A fitted model's guesses for possibly hypothetical materials:

crystal, space group, system, theory, remark, result
TbVGe, #139, -, ML-DFT (PBEsol), -, bulk modulus 98 GPa
Ba2HfV2Ir2O12, #8, -, ML-r2SCAN meta-GGA, -, bulk modulus 106 GPa
LuSc3O6, #206, Ge dopant on a Lu site (Ge_Lu), "an ML model of the study of a defect (r2SCAN, against HSE06's band edges)", further charges may be stable, "defect's formation energy in mid-gap, under the growth that favours it 0.34 eV"
Hf7Zr6N9(01-15) surface, #160, -, an ML model of the study of adsorption in HSE06 (starting from r2SCAN's structures), -, adsorption energy of H by HSE06 -1.44 eV